Estimates from a network trained on simulations

Calculations on sodium replacing radium in Ra$_{4}$GeSiS$_{8}$ [Pmc2$_{1}$] with ML-r2SCAN+rVV10, against HSE06's band edges yield a defect's deepest level, from the nearer band edge of 0.77 eV.
Calculations on Ba$_{3}$Ag$_{6}$Bi$_{4}$O$_{12}$ [P-1] (at 300 K) with ML-r2SCAN yield a median free path (heat carriers) of 8.8 nm.